ML-r2SCAN meta-GGA predicts that a (112)-oriented surface of Ba<sub>2</sub>NiMoO<sub>6</sub> (I4/m, no. 87) has a specific surface energy of 1.0 J/m^2.
ML-r2SCAN+rVV10 with HSE06 band edges predicts that Ti(0001) deposited on CuAlO<sub>2</sub>(01−12) has a Schottky barrier height for electrons of 1.6 eV.
ML-r2SCAN meta-GGA gives HfZr<sub>2</sub>Rh (P4/mmm, no. 123) a ħω_p of 4.3 eV.
ML-r2SCAN meta-GGA predicts that NaBPO<sub>4</sub>F (Cc, no. 9) has an ion-clamped dielectric constant of 2.3.
ML-r2SCAN meta-GGA gives Ca8Gd15CuO32 (C2/m) (temperature: 300) an average LTC at 300 K excluding isotope scattering, from r2SCAN Boltzmann transport calculations of 5 W/m-K.
ML-BEEF-vdW, on RPBE's structures gives a (310)-oriented surface of PdCo<sub>4</sub>Ga (C2/m, no. 12) a ΔE<sub>ads</sub> of H* (DFT, BEEF-vdW) of -0.4 eV.
ML-RPBE predicts that a (100)-oriented surface of Hf<sub>3</sub>O<sub>4</sub>H<sub>4</sub> (P2<sub>1</sub>/m, no. 11) has an adsorption energy of atomic carbon at the GGA-RPBE level of 4.1 eV.
ML-r2SCAN+D3 predicts that amorphous Si10Sb9Se81 (remark: a learned potential made the glass) has an estimated E<sub>g</sub> excluding tail states of 1.5 eV.
ML-r2SCAN+rVV10 predicts that monolayer Bi2Se3 on NiAl(110) has a work of separation without relaxation of 1.6 J/m^2.
ML-r2SCAN meta-GGA predicts that Si<sub>19.4</sub>Ga<sub>12.8</sub>W<sub>2.4</sub>O<sub>65.3</sub> glass (remark: a learned potential made the glass) has a total dielectric constant (electronic + ionic) of 5.8.
ML-r2SCAN+rVV10 predicts that amorphous K20Al3Se77 (remark: a learned potential made the glass) has a Young's modulus of 15 GPa.
ML-r2SCAN+rVV10 with HSE06 band edges gives monolayer PtTe2 on Rh(110) (remark: this method failed a lab check) a Schottky barrier height for electrons of 1.0 eV.
ML-r2SCAN+rVV10 gives Co(0001) deposited on WSi<sub>2</sub>(110) (remark: this method failed a lab check) a work of separation W<sub>sep</sub> of 4.4 J/m^2.
ML-r2SCAN+rVV10 gives AcSe<sub>3</sub> in bilayer form (remark: this method failed a lab check) an ideal work of separation of 0.32 J/m^2.
ML-r2SCAN+rVV10 with HSE06 band edges predicts that YCrO<sub>3</sub>(110) (Pnma) on La<sub>2</sub>Si<sub>2</sub>O<sub>7</sub>(001) (P2<sub>1</sub>/c) has a hole barrier from YCrO<sub>3</sub> into La<sub>2</sub>Si<sub>2</sub>O<sub>7</sub> of 1.2 eV.
ML-HSE06 hybrid DFT gives Cu<sub>3</sub>InO<sub>3</sub> (P-1, no. 2) an estimated electronic band gap of 1.2 eV.
an ML model of the study of a defect (r2SCAN+rVV10, against HSE06's band edges) gives Li in an interstitial position in ordered Sn<sub>0.25</sub>Ge<sub>0.25</sub>Si<sub>0.5</sub> (Pm, no. 6) (remark: further charges may be stable) a defect formation enthalpy at mid-gap E<sub>F</sub> under the growth conditions most favourable to the defect of 0.5 eV.
ML-r2SCAN+rVV10 predicts that Mg3SiO (P4/mbm) has an elastic shear modulus of 66 GPa.
ML-DD-RSH-CAM predicts that a Si substitutional on Ga in GaVO<sub>4</sub> (Cmcm, no. 63) (remark: further charges may be stable) has a (+/0) charge transition level above the VBM of 4.3 eV.
ML-r2SCAN, from the Fermi surface gives RhAuIn<sub>4</sub> (P4/mmm, no. 123) a ⟨ħω_p⟩ of 7.1 eV.
ML-r2SCAN+rVV10 with HSE06 band edges gives V on Cd's site in Cd5TeS4 (I-4m2) (remark: further charges may be stable) a (+/0) charge transition level above the VBM of 1.0 eV.
ML-r2SCAN meta-GGA gives a (11-22)-oriented surface of Zr<sub>5</sub>Au<sub>3</sub>C (P6<sub>3</sub>/mcm, no. 193) an E<sub>vac</sub> − E<sub>F</sub> of 3.8 eV.
ML-r2SCAN meta-GGA gives TaV<sub>2</sub> deposited on CdTe(001) an interfacial energy of 0.6 J/m^2.
ML-r2SCAN+rVV10 predicts that Cmcm V2B3(010) on P63/mmc LiO(10-12) (remark: this method failed a lab check) has a work of separation W<sub>sep</sub> of 6.5 J/m^2.
ML-r2SCAN+U gives ZnCoO<sub>3</sub> (P-1, no. 2) (remark: without LO-TO splitting) a highest-frequency Γ mode without LO–TO splitting of 696 cm-1.
ML-r2SCAN+rVV10 predicts that Cs<sub>5</sub>Rb<sub>5</sub>As<sub>2</sub>P<sub>2</sub>H<sub>24</sub> (I-4m2, no. 119) has an estimated electronic band gap of 1.9 eV.
ML-r2SCAN+rVV10 gives the Mg(0001) (P6<sub>3</sub>/mmc)/BaI<sub>2</sub>(001) (Pnma) interface (remark: this method failed a lab check) a work of separation W<sub>sep</sub> of 0.3 J/m^2.
ML-r2SCAN meta-GGA gives a (01-15)-oriented surface of La<sub>2</sub>Ni<sub>5</sub>Si<sub>4</sub> (R-3m, no. 166) a DFT-r2SCAN CO adsorption energy of -1.8 eV.
ML-RPBE predicts that a (01-15)-oriented surface of Cu<sub>3</sub>Mn<sub>4</sub>S<sub>8</sub> (R3m, no. 160) has a ΔE<sub>ads</sub>(OH) at the RPBE level of 0.4 eV.
ML-r2SCAN+rVV10 predicts that the (310) surface of Na2WO4 (C2/m) has a specific surface energy of 0.4 J/m^2.
ML-r2SCAN meta-GGA gives La<sub>8</sub>Co<sub>9</sub>Se<sub>12</sub> (I-42d, no. 122) an estimated electronic band gap of 0.0 eV.
ML-HSE06 hybrid DFT predicts that La<sub>4</sub>Mn<sub>5</sub>Si<sub>4</sub>O<sub>22</sub> (C2/m, no. 12) has an estimated electronic band gap of 2.4 eV.